Surrogate-model predictions

## hexagonal Ru7B3(10-10)/L12 ScRh3(100)
ML-r2SCAN+rVV10 results
work of separation: 4.5 J/m²

## monoclinic Ag2ZnSiO4(010)/tetragonal ZrO2(100)
ML-r2SCAN+rVV10 results
work of separation: 1.8 J/m²

## Fm-3m TiN(100) on Pm-3m YAg(110)
ML-r2SCAN+rVV10 results
work of separation: 1.8 J/m²

## Pm-3m SrHg(111) on Fm-3m ZrO2(111)
ML-r2SCAN+rVV10 results
remark: this method failed a lab check: work of separation
work of separation: 0.9 J/m²

## hexagonal Hf(10-10)/rhombohedral Ni3C(01-12)
ML-r2SCAN+rVV10 results
work of separation: 4.6 J/m²

## Cmcm ZrGe2(010) on Fm-3m Li2Te(110)
ML-r2SCAN+rVV10 results
remark: this method failed a lab check: work of separation
work of separation: 0.7 J/m²

## P42/mnm IrO2(101) on Fm-3m LaH2(111)
ML-r2SCAN+rVV10 results
work of separation: 4.2 J/m²

## Cmcm TaB(010) on Fm-3m Co2FeAl(110)
ML-r2SCAN+rVV10 results
work of separation: 4.9 J/m²

## cubic ZrRu(111)/TiO2(112) [I4_1/amd]
ML-r2SCAN+rVV10 results
remark: this method failed a lab check: work of separation
work of separation: 2.3 J/m²

## orthorhombic VB(010)/cubic Ti2C(110)
ML-r2SCAN+rVV10 results
work of separation: 5 J/m²

## chalcopyrite CaGeN2(100)/TiO2(101) [I4_1/amd]
ML-r2SCAN+rVV10 results
work of separation: 1.7 J/m²

## trigonal TiSe2(0001)/tetragonal NbAs(101)
ML-r2SCAN+rVV10 results
work of separation: 0.8 J/m²

## α-V2C(110)/orthorhombic Sr3GeO(100)
ML-r2SCAN+rVV10 results
remark: this method failed a lab check: work of separation
work of separation: 2.3 J/m²

## cubic LuMg(100)/cubic LuRh2(100)
ML-r2SCAN+rVV10 results
work of separation: 4.3 J/m²

## tetragonal MoSi2(001)/tetragonal CuAu(001)
ML-r2SCAN+rVV10 results
work of separation: 3.7 J/m²

## cubic Ge(110)/orthorhombic SiSe2(010)
ML-r2SCAN+rVV10 results
work of separation: 0.2 J/m²

## F-43m GaSb(100) on Pnnm FeSe2(010)
ML-r2SCAN+rVV10 results
work of separation: 0.6 J/m²

## hexagonal Ti(0001)/trigonal CaZn2As2(10-11)
ML-r2SCAN+rVV10 results
remark: this method failed a lab check: work of separation
work of separation: 2 J/m²

## Nb(110)/C40-type VSi2(11−21) interface
ML-r2SCAN+rVV10 results
remark: this method has passed no lab check, and failed one on pairs that react
work of separation: 4.1 J/m²

## Pm-3m ThTe(110) on P21/c Ca3WO6(010)
ML-r2SCAN+rVV10 results
remark: this method failed a lab check: work of separation
work of separation: 1.9 J/m²

## hexagonal Hf3Al3C5(0001)/rhombohedral SrCN2(01-12)
ML-r2SCAN+rVV10 results
remark: this method failed a lab check: work of separation
work of separation: 1.3 J/m²

## bcc Nb(110)/cubic ScPt3(110)
ML-r2SCAN+rVV10 results
work of separation: 5.1 J/m²

## hexagonal MnSb(10-10)/tetragonal KrF2(101)
ML-r2SCAN+rVV10 results
remark: this method failed a lab check: work of separation
work of separation: 2.5 J/m²

## cubic HfN(100)/orthorhombic Ru5Si3(010)
ML-r2SCAN+rVV10 results
work of separation: 3.4 J/m²

## AlB2-type YSi2(10-11)/chalcopyrite MgGeP2(110)
ML-r2SCAN+rVV10 results
remark: this method failed a lab check: work of separation
work of separation: 1.2 J/m²

## P63/mmc Ti(10-10) on I4/mcm TiSb2(110)
ML-r2SCAN+rVV10 results
work of separation: 3.3 J/m²

## tetragonal PtS(001)/vacancy-ordered double perovskite Cs2ZrCl6(100)
ML-r2SCAN+rVV10 results
work of separation: 0.2 J/m²

## bcc Mo(110)/tetragonal BaHfN2(001)
ML-r2SCAN+rVV10 results
remark: this method failed a lab check: work of separation
work of separation: 0.9 J/m²

## hexagonal Hf(0001)/hexagonal CuScO2(11-20)
ML-r2SCAN+rVV10 results
remark: this method failed a lab check: work of separation
work of separation: 2.5 J/m²

## tetragonal BiOF(001)/trigonal CaSb2O6(10-12)
ML-r2SCAN+rVV10 results
work of separation: 0.8 J/m²

## tetragonal Ni3P(101)/tetragonal CuAl2(110)
ML-r2SCAN+rVV10 results
work of separation: 3.4 J/m²

## hexagonal BaAg5(11-21)/tetragonal CaO2(001)
ML-r2SCAN+rVV10 results
remark: this method failed a lab check: work of separation
work of separation: 1 J/m²